Calculated results with some random noise added

formula  system  theory  remark  energy gain upon Sr_Hf(-2) + Ta_Hf(-5) → Sr_Hf–Ta_Hf(-7) [eV]
ferroelectric orthorhombic HfO2  Sr on the Hf sublattice directly beside Ta on the Hf sublattice  approximate HSE06  Sr_Hf–Ta_Hf(-7) may not be converged; some electrons of Sr_Hf–Ta_Hf(-7) may be the host's own; some electrons of Ta_Hf(-5) may be the host's own; Ta_Hf(-5) may not be converged  -1.63